- Rh (Fm-3m), dilute Cr solute: ML-r2SCAN heat of solution from its element -0.57 eV
- W (Im-3m, cubic), dilute Mg dopant: ML-r2SCAN heat of solution from its element 1.34 eV
- Ni (Pm-3n, cubic), dilute Sc dopant: ML-r2SCAN heat of solution from its element -0.91 eV
- Bi (R-3m, rhombohedral), dilute Si dopant: ML-r2SCAN+rVV10 heat of solution from its element 1.23 eV
- Ga (P6_3/mmc, hexagonal), dilute Pt dopant: ML-r2SCAN heat of solution from its element -1.06 eV
- As (R-3m), dilute Pt solute: ML-r2SCAN+rVV10 heat of solution from its element 0.01 eV
- Ir (Fm-3m), dilute Ti solute: ML-r2SCAN heat of solution from its element -2.86 eV
- face-centered cubic Pd, dilute Sn dopant: ML-r2SCAN heat of solution from its element -2.04 eV
- bcc Co, dilute Pt dopant: ML-r2SCAN heat of solution from its element -0.01 eV
- bcc La, dilute Sc dopant: ML-r2SCAN heat of solution from its element 0.45 eV
- Au (P6_3/mmc, hexagonal), dilute Rh dopant: ML-r2SCAN heat of solution from its element 0.57 eV
- Ca (Im-3m, cubic), dilute Y dopant: ML-r2SCAN heat of solution from its element 0.77 eV
- C (P6_3/mmc, hexagonal), dilute Ir dopant: ML-r2SCAN+rVV10 heat of solution from its element 5.61 eV
- bcc V, dilute Ba dopant: ML-r2SCAN heat of solution from its element 5.44 eV
- Sn (I4_1/amd, tetragonal), dilute La dopant: ML-r2SCAN heat of solution from its element -1.61 eV
- Al (Fm-3m, cubic), dilute Ru dopant: ML-r2SCAN heat of solution from its element -1.84 eV